Surrogate-model predictions for known or invented materials

Ge-S-As glass (30 at.% S and 29 at.% As, balance Ge); ML-r2SCAN with HSE06's shift (remark: a learned potential made the glass; this method failed a lab check); predicted optical band gap Eg from the Tauc plot 0.75 eV
amorphous B81Nb16Al3 oxide; ML-r2SCAN+rVV10 (remark: a learned potential made the glass); mass density ρm 2.48 g cm⁻³